Output of a DFT surrogate.

triclinic ZnH₉Se₁₂Cl₃O₈F₄ (P1̄) by ML-r2SCAN+rVV10 and r2SCAN -> electron Fröhlich coupling constant 5.0
orthorhombic CaYAgS₃ (Cmcm) by ML-r²SCAN -> electron Fröhlich coupling constant 2.20
monoclinic SmBiTe₃ (C2/c) by ML-r²SCAN -> electron Fröhlich coupling constant 0.95
monoclinic Na₂SrMg(PO₄)₂ (C2/c) by ML-r²SCAN -> electron Fröhlich coupling constant 3.12
rhombohedral NaHg₃PaO₆ (R3̄c) by ML-r²SCAN -> electron Fröhlich coupling constant 2.59
orthorhombic GaTlSe₃ (Cmc2₁) by ML-r2SCAN+rVV10 and r2SCAN -> electron Fröhlich coupling constant 0.78
Li12Fe3Hg2Se14 (C2) by ML-r²SCAN -> electron Fröhlich coupling constant 2.30
Na2ZnGeS4 (I-4) by ML-r2SCAN+rVV10 and r2SCAN -> electron Fröhlich coupling constant 1.34
CaAl2Ge2O8 (P-3) by ML-r²SCAN -> electron Fröhlich coupling constant 2.37
Ag4RuH6 (R-3c) by ML-r²SCAN -> electron Fröhlich coupling constant 1.10
cubic Mg₂CuSn₃Br₈ (F4̄3m) by ML-r²SCAN -> electron Fröhlich coupling constant 3.11
orthorhombic ordered Ga₀.₂Al₀.₈N (Imm2) by ML-r²SCAN -> electron Fröhlich coupling constant 0.68